Neural-network predictions for known or invented materials (not first-principles results).

ML-r²SCAN+rVV10 gives I4/mmm In(101) on F-43m AlAs(110), fit 3 (remark: this method failed a lab check) a work per unit area to separate the interface into two free surfaces of 0.7 J m⁻².
ML-r²SCAN+D4 predicts that NaAg2Bi3I12 in C2 has a static dielectric constant κ of 14.
ML-r2SCAN predicts that the (111) surface of K2(N3)I in P4/mbm has an IP of 5.2 eV.
ML-HSE06 gives Ag3Br3CaI2 in C2/c, no. 15 a ΔEf of -1.0 eV per atom.
ML-r²SCAN+rVV10 gives the Al-terminated Nb2AlC(0001)–In(101) interface (remark: this method failed a lab check) a reversible work per unit area to separate the interface into two free surfaces of 1.9 J m⁻².
an ML model of a dielectric-dependent hybrid + SOC gives the KTaO3/PbSn0.25Ti0.75O3 heterojunction (substrate: BaHf0.25Ti0.75O3(001)) (remark: this method failed a lab check) a valence band offset Ev(first layer) − Ev(second layer) of -0.9 eV.
ML-r²SCAN+rVV10 with HSE06 band edges gives the ZnAl2O4(001)–Ag(001) interface an n-SBH of 2.3 eV.
ML-r²SCAN+U predicts that AlLiO4Ti in P4322, no. 95 has a ΔEf of -3.2 eV per atom.